Estimated by a model fitted to DFT

1. monoclinic HfO2, one Ti atom in place of a host Hf atom adjacent to the Be_Hf substitutional defect: estimated HSE06 binding energy associated with Be_Hf(+1) + Ti_Hf(0) → Be_Hf–Ti_Hf(+1) 0.38 eV
2. 3C-SiC (F-43m), Al occupying one Si site as a nearest neighbour of the N interstitial: ML-HSE06 (remark: shallow levels aren't counted) location of ε(0/-1) above the valence band edge 1.77 eV